Surrogate-model predictions

platinum(111) covered by nickel(100) by ML-estimated r2SCAN+rVV10 -> work of separation 4.87 J/m²
vanadium diboride (10-11) covered by MgAg(110) by ML-estimated r2SCAN+rVV10 -> work of separation 2.39 J/m²
Sr2ZnN2(001) covered by TaMoN(001) by ML-estimated r2SCAN+rVV10 (remark: this method failed a lab check: work of separation) -> work of separation 1.04 J/m²
Pm-3m Sc3InN(110) on Pm-3m LaPb3(110) by ML-estimated r2SCAN+rVV10 -> work of separation 1.69 J/m²